Estimated by a model fitted to DFT

TaN, In_N with a neighbouring V_N, WC-type by ML-predicted r2SCAN => migration energy 5.17 eV
monoclinic ZrO2, nearest-neighbour configuration of B on the Zr sublattice and C occupying one O site by ML-estimated HSE06 => binding energy (positive if they attract) (Fermi level at the conduction band's bottom) 0.35 eV